Task: estimate the ML-r2SCAN result for Ca4Zn2Hf3 [#12].
Answer: Q_LSP (−ε′/ε″) at 633 nm 0.4

Q: What does ML-r2SCAN+U give for Mn2RuGaO6 [#1] (at 300 kelvin)?
A: The C_V per unit volume is 3.1 MJ/(m³ K).

Q: What does ML-r2SCAN give for CsTi3Bi3 [#71]?
A: The unscreened free-carrier plasma energy ħω_p is 1.6 eV.

Task: estimate the ML-r2SCAN and r2SCAN+rVV10 result for CdAs2O4 [P21/c].
Answer: ionic part of the relative permittivity 4.4

Q: What does ML-r2SCAN give for SrCaV2Zn3InPt2 [#123]?
A: The ρ × λ (worst axis) is 73 ×10⁻¹⁶ Ω m².

Task: estimate the ML-r2SCAN result for K2AlSbS4 [#1].
Answer: C44 11 GPa

Task: estimate the ML-r2SCAN result for La2Li5Rh12 [#166].
Answer: interband contribution to ε_2 at 3 eV 13

Task: estimate the ML-r2SCAN result for AgLaTiO4 [#129].
Answer: average sound speed v_avg 3.0 km/s

Task: estimate the ML-r2SCAN+rVV10 result for Si2SbTe4 [#65].
Answer: ρ_calc 5.4 g/cm^3

Task: estimate the ML-r2SCAN result for V6WAl [#38].
Answer: ρλ along the most favorable axis 9 ×10⁻¹⁶ Ω m²

Task: estimate the ML-r2SCAN+rVV10 shifted to the HSE06 gap result for Sr2CaAs2 [#72].
Answer: optical absorption edge at 10 μm⁻¹ (direct transitions only) 2.5 eV

Q: What does ML-r2SCAN give for Ti4CuNi3 [#99]?
A: The resistivity–mean free path product (ρλ) is 13 ×10⁻¹⁶ Ω m².